Surrogate-model predictions

ML-estimated HSE06 run on cubic BN, one P atom in place of a host N atom with the K interstitial as its nearest neighbour finished: binding energy (positive if they attract) (between neutral defects) = 0.03 eV
ML-estimated HSE06 run on rutile GeO2 in P42/mnm, nearest-neighbour configuration of substitutional Lu on the Ge site and Be at a site normally held by Ge finished: energy gain upon Be_Ge(-1) + Lu_Ge(-1) → Be_Ge–Lu_Ge(-2) = 0.33 eV
ML-HSE06 run on α-Al2O3, Be_Al-F_O pair finished: binding energy (positive if they attract) (Be_Al(0) + F_O(+1) → Be_Al–F_O(+1)) = 0.49 eV
estimated HSE06 run on diamond cubic Si, nearest-neighbor pair of a Si interstitial and Pd in place of one Si atom finished: binding energy associated with Pd_Si(0) + Si_i(+1) → Pd_Si–Si_i(+1) = 2.34 eV
ML-HSE06 run on cubic ZnTe, C on Te's site next to a vacancy of Te finished: binding energy (positive if they attract) (C_Te(-2) + v_Te(+2) → C_Te–v_Te(0)) = 1.24 eV
estimated HSE06 run on HfZrO4 in Pc, complex of scandium on the zirconium site and titanium substituting for hafnium, an ordered alloy finished: pair binding energy (Sc_Zr(0) + Ti_Hf(0) → Sc_Zr–Ti_Hf(0)) = 0.14 eV
estimated HSE06 run on A-La2O3, hafnium on the lanthanum site paired with an iron interstitial finished: binding energy (attraction positive) for Hf_La(+1) + Fe_i(+1) → Hf_La–Fe_i(+2) = 0.3 eV
surrogate HSE06 run on zinc-blende ZnS, interstitial Cu with a single Ag atom replacing Zn as its nearest neighbour finished: binding energy associated with Ag_Zn(-1) + Cu_i(-1) → Ag_Zn–Cu_i(-2) = -0.08 eV
surrogate HSE06 run on rock-salt MgO, Al_Mg-N_i pair finished: charge-conserving binding energy for Al_Mg(+1) + N_i(+3) → Al_Mg–N_i(+4) = -0.74 eV
estimated HSE06 run on wurtzite ZnO, Zn monovacancy and the B_Zn substitutional defect side by side finished: complex binding energy with E_F at mid-gap = 1.38 eV
estimated HSE06 run on wurtzite GaN in P63mc, nearest-neighbour pair of an extra Ni atom between lattice sites and B at a site normally held by Ga finished: defect-pair binding energy for B_Ga(0) + Ni_i(+1) → B_Ga–Ni_i(+1) = 0.81 eV
ML-predicted HSE06 run on low quartz (SiO2), Be at a Si site paired with a H atom at an interstitial site finished: defect-pair binding energy for Be_Si(0) + H_i(+1) → Be_Si–H_i(+1) = 1.31 eV
ML-predicted HSE06 run on c-In2O3, Na on the In sublattice and Sn on the In sublattice side by side finished: fixed-charge binding energy for Na_In(0) + Sn_In(+1) → Na_In–Sn_In(+1) = 0.3 eV
surrogate HSE06 run on ferroelectric orthorhombic HfO2, H atom at an interstitial site beside substitutional S on the O sublattice finished: binding energy for all-neutral constituents = 0.26 eV
surrogate HSE06 run on SiGe, ordered as zinc blende (the real alloy is random), nearest-neighbor pair of a P_Si substitution and Li at a Ge site finished: energy lowering upon pairing, Li_Ge(-1) + P_Si(+1) → Li_Ge–P_Si(0) = 1.18 eV
surrogate HSE06 run on rhombohedral LaAlO3, Ga_Al substitution next to a hydrogen atom at an interstitial site finished: binding energy with the Fermi level at the conduction band's bottom = 0.16 eV
ML-predicted HSE06 run on monoclinic ZrO2 in P21/c, one Si atom in place of a host Zr atom paired with one Ba atom in place of a host Zr atom at nearest-neighbour distance finished: stabilization energy of the pair in Ba_Zr(-2) + Si_Zr(0) → Ba_Zr–Si_Zr(-2) = 1.19 eV
ML-predicted HSE06 run on β-Ga2O3, Ti on Ga's site next to Ti on Ga's site finished: energy lowering upon pairing, Ti_Ga(+1) + Ti_Ga(+1) → Ti_Ga–Ti_Ga(+2) = -0.31 eV
estimated HSE06 run on wurtzite AlN, nearest-neighbor pair of substitutional arsenic on the nitrogen sublattice and an aluminum atom occupying a nitrogen site finished: binding energy (positive if they attract) (between neutral defects) = 0.88 eV
estimated HSE06 run on 2H-WSe2 in P63/mmc, complex of a Nb_W substitution and a Re_W substitution finished: charge-conserving binding energy for Nb_W(-1) + Re_W(+1) → Nb_W–Re_W(0) = 0.36 eV
surrogate HSE06 run on 2H-MoS2, complex of an interstitial Be atom and substitutional O on the S site at nearest-neighbour separation finished: binding energy when E_F lies at mid-gap = 0.39 eV
ML-predicted HSE06 run on diamond-cubic Ge in Fd-3m, Zn at a Ge site beside substitutional Sn on the Ge sublattice finished: complex binding energy, Sn_Ge(0) + Zn_Ge(-2) → Sn_Ge–Zn_Ge(-2) = -0.08 eV
ML-HSE06 run on cubic CdTe, Mo at a site normally held by Cd adjacent to a single In atom replacing Cd finished: binding energy (positive if they attract) (between neutral defects) = 0.09 eV
ML-HSE06 run on cubic Sc2O3, Ni on the Sc sublattice in the first coordination shell of I substituting for O finished: defect-pair binding energy for I_O(+1) + Ni_Sc(-2) → I_O–Ni_Sc(-1) = 2.02 eV
ML-HSE06 run on 4H-SiC in P63mc, Ca occupying one Si site immediately neighbouring one O atom in place of a host C atom finished: binding energy (positive if they attract) (Ca_Si(-2) + O_C(+2) → Ca_Si–O_C(0)) = 3.96 eV
ML-predicted HSE06 run on hafnon, HfSiO4, Mg_Hf-Mn_i complex finished: energy released by the reaction Mg_Hf(-2) + Mn_i(+2) → Mg_Hf–Mn_i(0) = 2.75 eV
estimated HSE06 run on β-Si3N4, complex of interstitial Be and interstitial H finished: binding energy of the complex formed via Be_i(0) + H_i(-1) → Be_i–H_i(-1) = 0.79 eV
surrogate HSE06 run on CaF2 in Fm-3m, complex of Y replacing a Ca atom and a Cr interstitial finished: pair binding energy at total charge +2 = -0.39 eV
ML-predicted HSE06 run on zinc-blende GaAs in F-43m, Lu on the Ga sublattice and the I-on-As substitution side by side finished: binding energy (positive if they attract) (between neutral defects) = 0.3 eV
surrogate HSE06 run on sinoite (Si2N2O), nearest-neighbour configuration of In substituting for Si and substitutional P on the O site finished: Fermi-level-dependent binding energy at mid-gap = -0.54 eV
ML-predicted HSE06 run on rutile SnO2, interstitial C beside a Mg_Sn substitution finished: complex binding energy for total charge +2 = 4.93 eV
ML-HSE06 run on C-type Y2O3, Li_Y-Si_Y pair finished: binding energy (Fermi level at mid-gap) = 0.98 eV